ML estimates for real and hypothetical materials (not simulated directly).

ScHfCN (P4/nmm) | ML-DFT (r2SCAN) | magnetic moment per atom 0.000 μB per atom
rhombohedral Ca6LaCr(BO3)6 (R-3, no. 148) | ML-r²SCAN+U | energy offset of the next same-spin conduction band 0.01 eV
cubic Mn3Ni20P6 (Fm-3m, no. 225) | ML-DFT (r2SCAN) | phonon free energy F_ph(200 K) 24.9 meV per atom
Ba3ScBi3 (P-1) | ML-r²SCAN with spin–orbit coupling | spin-orbit-induced spin splitting in the conduction band 0.0 meV
hexagonal Ba2AlZrS5 (P-6c2, no. 188) | ML-r²SCAN+rVV10 | ρ·λ 71 ×10⁻¹⁶ Ω m²
tetragonal Pr2Be2GeO7 (P-421m, no. 113) | ML-DFT (r2SCAN) | phonon free energy F_ph(50 K) 79.8 meV per atom
HgZn36Mn2RhTe40 (Pm) | ML-r²SCAN+rVV10 | volume per atom 28.3 Å^3/atom
tetragonal Sr2Sn2ZrC3O2 (I4/mmm, no. 139) | ML-DFT (r2SCAN) | Young's modulus 194 GPa
HoNi5Si3 (Pnma) | ML-DFT (r2SCAN) | ε_2 at 1.5 eV excluding the intraband (Drude) term 23.7
Ta2VSbN (Cmcm) | ML-DFT (r2SCAN) | DOS(E_F) 0.449 per eV per atom
Sr4SmRuPtO9 (I-4c2) | ML-DFT (r2SCAN) (remark: 4f moments left out) | magnetic moment per atom 0.030 μB per atom
Zr4O7(O2) (P1) | ML-DFT (r2SCAN) | m_h* (DOS) 5.3 mₑ